## MgHg [Pm-3m]
ML-r²SCAN results
modulus of rigidity (G): 16.1 GPa

## Sc7CoI12 [P2221]
ML-r²SCAN+rVV10 results
modulus of rigidity (G): 15.4 GPa

## lanthanum polonide [Fm-3m]
ML-r²SCAN results
modulus of rigidity (G): 18.9 GPa

## Ca2TiCo4As3 [P-4m2]
ML-r²SCAN results
modulus of rigidity (G): 63 GPa

## MgCN2 [Cc]
ML-r²SCAN results
modulus of rigidity (G): 30.7 GPa

## Ti3InN [Cmmm]
ML-r²SCAN results
modulus of rigidity (G): 71 GPa

## ZnFeCo4O6 [P-6m2]
ML-r²SCAN results
modulus of rigidity (G): 55 GPa

## Bi6Mo2TeO18 [Pc]
ML-r²SCAN results
modulus of rigidity (G): 45.4 GPa